Compound, Space group, System, Method, Remark, Result
P4/mcc TaTe4(110) on P-421m AgYTe2(100), -, -, ML-r2SCAN+rVV10, this method failed a lab check, work of separation (WoS) 0.3 J/m^2
Ba3CaAlO8As, Pc, F_O, ML-hybrid DFT (HSE06), further charges may be stable, charge-state transition level (+1/0) referenced to the VBM 3.6 eV